Estimated by a model fitted to DFT

zinc blende aluminium arsenide, interstitial carbon (Cᵢ) diffusion, doubly positive by ML-predicted HSE06 -> migration barrier 1.06 eV
hexagonal BN, Si atom occupying a B lattice site complexed with a Zn atom occupying a B lattice site by ML-HSE06 -> binding energy for (Si_B-Zn_B)⁺¹ from Si_B⁺¹ + Zn_B⁰ (isolated defects minus complex) 0.46 eV
alpha-quartz silicon(IV) oxide, nearest-neighbor Fᵢ–Cuᵢ pair by ML-predicted HSE06 (remark: shallow levels aren't counted) -> (0/-2) thermodynamic transition level above the valence band edge 6.74 eV
beta-gallium sesquioxide, nearest-neighbor P_Ga–F_O pair by ML-estimated HSE06 -> binding energy for Fermi energy at mid-gap (isolated defects minus complex) -0.9 eV
zinc blende gallium(III) antimonide, nearest-neighbor v_Sb–Y_Ga pair by estimated HSE06 (remark: shallow levels aren't counted) -> (+1/-1) thermodynamic transition level above the valence band edge 0.34 eV
monoclinic hafnium(IV) oxide (space group P2₁/c), nearest-neighbor Crᵢ–v_O pair by estimated HSE06 -> binding energy for neutral defects (isolated defects minus complex) 1.4 eV
β-trisilicon tetranitride (space group P6₃/m), nearest-neighbor Cᵢ–Ga_Si pair by surrogate HSE06 -> binding energy for neutral defects (isolated defects minus complex) 2.59 eV
alpha-germanium, nearest-neighbor Naᵢ–Sb_Ge pair by ML-HSE06 -> binding energy for neutral defects (isolated defects minus complex) -0.03 eV
zinc blende gallium monophosphide, diffusion of the Si_P-v_P complex, net charge 0 by surrogate r2SCAN -> migration barrier 2.82 eV
wurtzite aluminium nitride (space group P6₃mc), nearest-neighbor Na_Al–B_Al pair by surrogate HSE06 (remark: shallow levels aren't counted) -> (0/-1) thermodynamic transition level above the valence band edge 1.25 eV
LaAlO3 (space group R-3c), H migration by the interstitial mechanism, rhombohedral, charge +1 by estimated r2SCAN -> migration barrier 0.51 eV
m-zirconium(IV) oxide, nearest-neighbor Beᵢ–Ge_Zr pair by ML-predicted HSE06 -> binding energy for (Ge_Zr-Beᵢ)⁻² from Ge_Zr⁻² + Beᵢ⁰ (isolated defects minus complex) 0.74 eV
wurtzite ZnO (space group P63mc), Li on Zn's site next to interstitial Zn by ML-predicted HSE06 -> binding energy for neutral defects (isolated defects minus complex) 4.71 eV
cubic gallium monoarsenide, nearest-neighbor Fᵢ–Fᵢ pair by surrogate HSE06 -> binding energy for (Fᵢ-Fᵢ)⁰ from Fᵢ⁻¹ + Fᵢ⁺¹ (isolated defects minus complex) 1.01 eV
2H-moly disulfide (space group P6₃/mmc), nearest-neighbor v_S–Nb_Mo pair by ML-HSE06 -> binding energy for Fermi energy at the conduction band edge (isolated defects minus complex) -0.53 eV
cubic ceric oxide, nearest-neighbor Clᵢ–Re_Ce pair by estimated HSE06 -> binding energy for (Re_Ce-Clᵢ)⁻¹ from Re_Ce⁰ + Clᵢ⁻¹ (isolated defects minus complex) 1.06 eV